Machine-learning estimates, not calculations

With surrogate r2SCAN+rVV10, we obtain for Mg(0001) [P63/mmc] covered by Co2AlSi2(11-20) [P-3m1] a work of separation W_sep of 2.11 J m-2.
Calculations on SbI3(01-12) [R-3] covered by PaN(100) [Fm-3m] with surrogate r2SCAN+rVV10 (remark: this method failed a lab check: work of separation) yield a work of separation W_sep of 1.73 J m-2.
With surrogate r2SCAN+rVV10, we obtain for CdAs2(100) [I4122] covered by AgScSe2(10-12) [P-3m1] a work of separation W_sep of 0.77 J m-2.
With surrogate r2SCAN+rVV10, we obtain for HoRh(110) [Pm-3m] covered by Ni2B(110) [I4/mcm] a work of separation W_sep of 3.59 J m-2.
Calculations on HoAs(100) [Fm-3m] covered by Ni3P(110) [I-4] with surrogate r2SCAN+rVV10 yield a work of separation W_sep of 1.83 J m-2.
With surrogate r2SCAN+rVV10, we obtain for the CuZn(110)/rutile-type SiO2(110) interface (remark: this method failed a lab check: a work of adhesion's change between two substrates) a work of separation W_sep of 0.64 J m-2.
Calculations on 4H SiC(0001)A covered by NiCl2(0001) [R-3m] with surrogate r2SCAN+rVV10 yield a work of separation W_sep of 0.4 J m-2.
With surrogate r2SCAN+rVV10, we obtain for BAs(111)B [F-43m] covered by Pb(111) [Fm-3m] (remark: this method failed a lab check: work of separation) a work of separation W_sep of 1.16 J m-2.